formula & space group & system & functional & remark & result \\
\hline
triclinic H6O16S4Sr(011) surface & P-1, triclinic & from the bulk band edges & ML-hybrid DFT (HSE06) & - & ionization potential (IP) 9.54 eV \\
Y3Si5/GaN (000-1) interface & - & - & ML-DFT (r2SCAN) & - & specific interfacial energy 0.26 J/m2 \\
rhombohedral F3In4 & R-3m, rhombohedral & interstitial indium (In_i) diffusion, path: the easiest & ML-r2SCAN+rVV10 on a learned potential's paths & - & migration barrier 0.25 eV \\
orthorhombic AsHg3Ta2(010) surface & Cmcm, orthorhombic & - & ML-RPBE & - & ΔE_N (RPBE) 1.72 eV \\
BaO-terminated BaTiO3 (001) covered by Cd (0001) & - & - & ML-r2SCAN+rVV10 with HSE06 band edges & - & electron Schottky barrier 1.35 eV \\
Pt(111) on LaAlO3(11−20) (rhombohedral perovskite structure) & - & - & ML-r2SCAN+rVV10 & this method failed a lab check & separation work 1.34 J/m2 \\
bilayer VAgP2Se6 & - & - & ML-r2SCAN+rVV10 & this method failed a lab check & work of adhesion (Wad) 0.263 J/m2 \\
Ba3P2O8 (0001) [R-3m] on top of W2B (001) [I4/mcm] & - & - & ML-r2SCAN+rVV10 & this method failed a lab check & ideal work of separation (W_sep) 0.82 J/m2 \\
a-Hf0.97Ba0.03O1.97 & - & - & ML-r2SCAN+rVV10 & a learned potential made the glass & mass density 9.34 g/cm^3 \\
Ba0.5Pb0.5SnO3/La0.5Bi0.5GaO3, strained to NdScO3 (001) & - & - & an ML model of a dielectric-dependent hybrid+SOC & this method failed a lab check & valence band step from La0.5Bi0.5GaO3 to Ba0.5Pb0.5SnO3 -0.55 eV \\
zinc-blende calcium selenide & - & interstitial calcium (Ca_i) diffusion, ion charge: 2, path: the easiest & ML-HSE06 on a learned potential's paths & - & migration barrier 0.67 eV \\
crystalline Mo3Pd–amorphous HfO2 interface & - & - & ML-DFT (r2SCAN) & a learned potential made the glass; this method failed a lab check & effective workfunction Φ_eff 4.10 eV \\
rhombohedral N2NbY & R3m, rhombohedral & - & ML-r2SCAN, quasi-harmonic to first order & - & average linear CTE at 300 K (r2SCAN) 5.6 10⁻⁶/K \\
InAlAs (50% In)/In0.375Al0.625As0.5625P0.4375, strained to In0.5Al0.5As (001) & - & - & ML-HSE06+SOC & this method failed a lab check & valence band step from In0.375Al0.625As0.5625P0.4375 to In0.5Al0.5As 0.12 eV \\
TiIr/InGaP2 (110) interface & - & - & ML-DFT (r2SCAN) & - & specific interfacial energy 0.49 J/m2 \\
orthorhombic ordered Mg2BBr0.5Cl0.5N2 & P212121, orthorhombic & - & ML-r2SCAN+rVV10 & - & CBM effective mass 0.41 mₑ \\